Estimates from a network trained on simulations (not calculations)

We ran ML-r2SCAN+rVV10 on a film of cubic ScS(100) on hexagonal ZnS(10-10) [4H polytype] (remark: this method failed a lab check) and found that its ideal work of separation (W_sep) is 0.7 J/m².
We ran ML-r2SCAN+rVV10 with HSE06 band edges on Sb on Si's site in CdSiSb2 (space group I-42d) (remark: further charges may be stable) and found that its (0/+) CTL above the VBM is 0.8 eV.
We ran ML-r2SCAN on the Ni2Zr (110) surface (space group I4/mmm, tetragonal) and found that its WF is 3.9 eV.
When HgCd4ZnSe2S4 (space group Pmc2_1, orthorhombic) is calculated with ML-r2SCAN+rVV10, the bulk modulus B0 is 61 GPa.
We ran ML-r2SCAN on W2Rh2FeVSm2 (space group Cmm2, orthorhombic) and found that its modulus of elasticity in shear is 53 GPa.
When the Mo(Cl) alloy at 400 K is calculated with ML-r2SCAN, the intergranular segregation free energy is -2.3 eV.
We ran ML-r2SCAN with HSE06 band edges on a gallium-for-arsenic substitution (Ga_As) in BeAs2 (space group C2/c, monoclinic) (remark: further charges may be stable) and found that its acceptor ionization energy (-/0) is 0.2 eV.
We ran ML-r2SCAN with HSE06's shift on melt-quenched amorphous 81HfO2·11.9Y2O3·7.1Al2O3 (remark: a learned potential made the glass; this method failed a lab check) and found that its estimated Eg (Tauc) is 5.6 eV.
We ran ML-r2SCAN on HfLa3Na3S8 (space group Pbam, orthorhombic) and found that its estimated bandgap is 2.3 eV.
We ran ML-RPBE on the ZrNi2Ge (010) surface (space group P2_1/c, monoclinic) and found that its OH adsorption energy using the revised PBE functional of Hammer, Hansen and Nørskov is -1.4 eV.
We ran ML-HSE06 + spin-orbit coupling on GaAs/Al0.5625Ga0.4375Sb on GaSb(110) (remark: this method failed a lab check) and found that its conduction band step from GaAs to Al0.5625Ga0.4375Sb is 1.3 eV.
When FeAuTi (space group P2/m, monoclinic) is calculated with ML-r2SCAN, the Drude plasma energy ħΩ_p is 3.5 eV.
When Al0.375Ga0.625N/Mg0.375Zn0.625O on GaN(0001) is calculated with ML-HSE06 + spin-orbit coupling (remark: this method failed a lab check), the valence band step from Mg0.375Zn0.625O to Al0.375Ga0.625N is 0.0 eV.
We ran ML-r2SCAN and HSE06 on Y4Bi2S9 (space group C2221) and found that its static relative permittivity is 31.
We ran ML-r2SCAN+rVV10 on Y3Se2S (space group I4/mmm, tetragonal) and found that its E_f is -2.1 eV per atom.
When orthorhombic RuP2(101) contacted by tetragonal HfSiS(001) is calculated with ML-r2SCAN+rVV10 with HSE06 band edges (remark: this method failed a lab check), the electron barrier height is 0.4 eV.
When ordered Cs0.5Rb1.5TiSb2Se6 (space group P1, triclinic) is calculated with ML-r2SCAN+rVV10, the hole eff. mass is 2.8 m₀.
When Ti2TeSeS2 (space group Cmc21) is calculated with ML-r2SCAN+rVV10, the bulk modulus B0 is 33 GPa.
We ran ML-HSE06 on Bi2MgF12 (space group C2, monoclinic) and found that its ε∞ is 2.3.
When TaMg6La4 (space group P4/mmm, tetragonal) is calculated with ML-r2SCAN, the bulk modulus B0 is 38 GPa.
When YInMo2N6 (space group R3) is calculated with ML-HSE06, the estimated bandgap is 2.0 eV.
When the AuFrSe2 (110) surface (space group P4/mbm, tetragonal) (from the bulk band edges) is calculated with ML-r2SCAN+rVV10, the ionization energy is 3.4 eV.
We ran ML-r2SCAN on K2B2Se3O10 (space group P41) and found that its ε∞ (r2SCAN) is 2.9.
When Pa2Sr2O7 (space group Fd-3m, cubic) is calculated with ML-r2SCAN, the modulus of elasticity in shear is 60 GPa.